Estimates, from a fitted model

# ML-estimated band gap [electronvolts]; ML-estimated characteristic Debye temperature [K]; ML-estimated enthalpy of formation ΔH_f [eV/atom]; ML-estimated bulk modulus B [GPa]
ZnTiN2 | 2.49 509 -1.0 155
AgGaS₁Se₁ (space group I4̄2d) | 2.20 222 -0.57 58
CdCu₂I₄ | 2.80 129 -0.52 20.3
Ru₀.₉₇Rh₀.₀₃S₁.₉₅ | 1.34 542 -0.70 192
Pd0.1Co0.9Cl2 (space group R-3m) | 3.24 204 -1.0 25.3
AgTl₀.₅Ga₀.₅Se₂ (space group I4̄2d) | 1.15 170 -0.35 46.6
Cs₃Ti₂PO₁₁ | 3.23 278 -2.2 44.7
Ca₂In₅AgO₁₀ | 3.34 386 -2.1 148
Ga₄Si₃O₁₂ | 6.31 562 -2.7 118
Ag₂PtSe₂ | 0.47 151 -0.21 69
NaHSeO₃ | 4.92 318 -1.3 28.8
SmTlS₃ | 1.92 209 -1.3 48.5
Ag₃LiTe₄Ti | 1.36 146 -0.48 27.3
K₂CaSb₂O₇ | 3.83 427 -2.1 85
Cu₀.₁₆Ag₀.₈₄InTe₂ | 0.95 164 -0.30 36.3
Mo₀.₉Sb₀.₁S₂ | 1.69 298 -0.9 53
NdBa₃Ta₃O₁₂ (space group R3̄) | 4.28 359 -3.4 120
B₀.₉₄C₀.₀₆N | 5.73 1111 -1.2 162
CsLiTiO₃ | 4.21 349 -2.8 59
BaPd(NO₃)₄ (space group P1) | 2.73 222 -0.73 20.3
SrLu₂O₄ | 5.36 388 -3.7 128
Na₇CrSe₃O₁₁ | 3.10 379 -1.7 44.9
SrCeGe₂Se₆ | 1.66 209 -1.2 40.3
K₁.₉₇Na₀.₀₃GeF₆ | 8.16 266 -3.0 28.0